Surrogate-model predictions

* K$_2$PtS$_2$(011)/TaON(11$\bar{1}$) interface: surrogate r2SCAN+rVV10 work of separation per unit area 0.7 J m-2
* Cu$_2$MgSiSe$_4$(010)/FeSi$_2$(110) interface: surrogate r2SCAN+rVV10 work of separation per unit area 1.1 J m-2
* NdPdBi(100)/AgYTe$_2$(100) interface: surrogate r2SCAN+rVV10 work of separation per unit area 0.9 J m-2
* TaIr$_3$(111)/LaSn$_3$(110) interface: surrogate r2SCAN+rVV10 work of separation per unit area 2.8 J m-2
* CdZnTe$_2$(001) [zincblende (100)]/Ba$_2$ZrO$_4$(001) interface: surrogate r2SCAN+rVV10 work of separation per unit area 0.5 J m-2
* P6/mmm SrPd5(10-10) on Cmcm Ca3VN3(001): surrogate r2SCAN+rVV10 (remark: this method failed a lab check: work of separation) work of separation per unit area 2.8 J m-2
* P-62m TaN(11-20) on R-3m LiRhO2(10-14): surrogate r2SCAN+rVV10 (remark: this method failed a lab check: work of separation) work of separation per unit area 2.3 J m-2
* Fm-3m KBr(100) on Pnma TlF3(010): surrogate r2SCAN+rVV10 work of separation per unit area 0.5 J m-2
* Ce(111) on TiO2(101) (rutile structure): surrogate r2SCAN+rVV10 (remark: this method failed a lab check: a work of adhesion's change between two substrates) interface separation energy 2.8 J m-2
* SrRuO$_3$(010)/AlP(110) interface: surrogate r2SCAN+rVV10 (remark: this method failed a lab check: work of separation) work of separation per unit area 1.7 J m-2
* TaAs(001)/CuInSe$_2$(110) interface: surrogate r2SCAN+rVV10 (remark: this method failed a lab check: work of separation) work of separation per unit area 2.1 J m-2
* CuCl(110)/GeSe(001) interface: surrogate r2SCAN+rVV10 work of separation per unit area 0.4 J m-2
* Pm-3m YbIn(110) on Fm-3m NaCl(100): surrogate r2SCAN+rVV10 (remark: this method failed a lab check: work of separation) work of separation per unit area 0.4 J m-2
* Cu(110)/Li$_2$Te(111) interface: surrogate r2SCAN+rVV10 (remark: this method failed a lab check: work of separation) work of separation per unit area 0.9 J m-2
* CoSn(10$\bar{1}$0)/Pb(111) interface: surrogate r2SCAN+rVV10 work of separation per unit area 1.7 J m-2
* HfW$_2$(111)/Fe$_4$N(100) interface: surrogate r2SCAN+rVV10 work of separation per unit area 5.4 J m-2